Estimated by a model fitted to DFT

Formula, Case, Method, Migration barrier [eV]
rock-salt magnesia, "C diffusing interstitially, 2- charge state", ML-predicted DFT-r2SCAN, 2.1
3C-carborundum, "C-vacancy-assisted migration of C-site As, 1+ charge state", ML-estimated DFT-HSE06, 5.42